Estimates, from a fitted model

AuF₄IO₂ (room temperature) — ML-estimated refractive index: 1.8
Y3Tl3Te2Se12 displays an ML-estimated bandgap of 0.69 eV.
Bear in mind that Ca8Zn4Cu3N5 has an ML-estimated Poisson coefficient of 0.25.
rhombohedral Rb₂ZrB₂O₆ (R3̄m, no. 166) | ML-estimated volume per atom | 13.95 Å³